Calculated results with some random noise added

1. hexagonal La2O3, interstitial He in the 0 charge state: approximate HSE06 (remark: The lowest form's or the saddle's largest moves, in the smaller cell and then in HSE06, add up to over 0.8 Å, so HSE06's value is less sure) long-range migration barrier (within the (0 0 1) plane) 1.06 eV